# Output of a DFT surrogate for known or invented materials (not simulated directly)

ML-r2SCAN shifted to the HSE06 gap run on SrAlCrO4 (C2) finished: efficiency of an ideal solar cell 0.5 μm thick by direct absorption = 0.0 %
ML-r2SCAN+U shifted to the HSE06 gap run on Cr3NiO24S6 (R3, no. 146) finished: efficiency of an ideal solar cell 0.5 μm thick by direct absorption = 26.5 %
ML-r2SCAN shifted to the HSE06 gap + spin-orbit coupling run on Cl2Pb3Se2 (C2/m, no. 12) finished: efficiency of an ideal solar cell 0.5 μm thick by direct absorption = 28.7 %
ML-r2SCAN+rVV10 shifted to the HSE06 gap run on SSeSn (Cmmm, no. 65) finished: efficiency of an ideal solar cell 0.5 μm thick by direct absorption = 16.7 %